At the ML-DFT (r2SCAN) level, trigonal BaHfIr2Ga2 [P-3m1, no. 164] shows a predicted band-gap energy of 0.00 eV. According to ML-r2SCAN+rVV10, Tl(0001)/N-terminated ε-Fe2N-structured Ta2N(11−21) (remark: this method failed a lab check) has a work of interfacial separation per unit area of 1.00 J m⁻². At the ML-r2SCAN with HSE06 band edges level, CuS on ZnTe(001) (remark: this method failed a lab check) shows a Schottky barrier to the conduction band of 1.55 eV. According to ML-r2SCAN+rVV10, Pm-3m Ba3SnO(110) on P63/mmc BN(0001) (remark: this method failed a lab check) has an interface separation energy of 0.27 J m⁻². According to ML-DFT (r2SCAN), monoclinic Zn3CdAs4O14 [P21/c, no. 14] has a predicted band-gap energy of 2.70 eV. At the ML-DFT (r2SCAN) level, monoclinic Ag3Pb2Cl7 [Cm, no. 8] shows an electronic contribution to the dielectric constant from r2SCAN of 4.42. According to ML-DD-RSH-CAM, N vacancy in C4H16B2N2 [P-1] (remark: further charges may be stable) has a donor level (0/+) above E_v of 3.41 eV. According to ML-r2SCAN with HSE06 band edges, F replacing O (FO) in rhombohedral Fr2HgO2 [R-3m, no. 166] (remark: further charges may be stable) has an acceptor level (-/0) above E_v of 2.32 eV. According to ML-DFT (r2SCAN), tetragonal LaSiCr4 [I-4m2, no. 119] has a plasma energy of 2.00 eV. According to ML-hybrid DFT (HSE06), N on O's site in Ta4Cd2TeSe2O18 [Cm] (remark: further charges may be stable) has an acceptor level (-/0) above E_v of 1.29 eV. According to ML-r2SCAN+rVV10 with HSE06 band edges, a tetragonal MoO2(101) contact to orthorhombic BaZnF4(110) (remark: this method failed a lab check) has a Schottky barrier to the conduction band of 1.85 eV. According to ML-DD-RSH-CAM, O vacancy in ScAsO4 [I41/amd] (remark: further charges may be stable) has a donor level (0/+) above E_v of 3.05 eV. According to ML-DFT (r2SCAN), BaAg3Sn4 [P4/mmm] has a plasma energy of 4.93 eV. At the ML-r2SCAN+D3 level, amorphous Ge32Si11As29Se28 (remark: a learned potential made the glass) shows a formation energy of -0.04 eV/atom. According to ML-r2SCAN+U, Tl2V3O8 [P4bm] (at 300 K) has a phonon thermal conductivity of the isotopically pure crystal of 0.95 W m⁻¹ K⁻¹. According to ML-r2SCAN+rVV10, amorphous 50.6SiO2–37.1CaO–12.4P2O5 (mol%) (remark: a learned potential made the glass) has a formation energy of -3.01 eV/atom.